# Values estimated by a neural network for known or invented materials (not calculations)

[ML-r2SCAN+rVV10] Fm-3m Be2C(111) on Fm-3m TaC(100) (remark: this method failed a lab check): work of separation (WoS) = 1.55 J/m2
[ML-r2SCAN+rVV10] NiSi (011) with a FeP₂ (010) overlayer (remark: this method failed a lab check): work of separation (WoS) = 2.27 J/m2